Surrogate-model predictions

Within estimated r2SCAN+rVV10, I4/mcm Ta2B(101) on I-42d AgGaSe2(101) (remark: this method failed a lab check: work of separation) is found to have an interfacial work of separation of 2.56 J/m^2.
Within estimated r2SCAN+rVV10, Cu(001) on Nb-ended Nb2AlC(0001) (211 MAX structure) (remark: this method has passed no lab check, and failed one on pairs that react) is found to have an interfacial work of separation of 4.53 J/m^2.
CsCl-type NdHg (100) deposited on orthorhombic ZrPtGe (001) was studied in estimated r2SCAN+rVV10, where its interfacial work of separation equals 3.29 J/m^2.
cubic MgAu (100) deposited on β-W (110) was studied in estimated r2SCAN+rVV10, where its interfacial work of separation equals 3.37 J/m^2.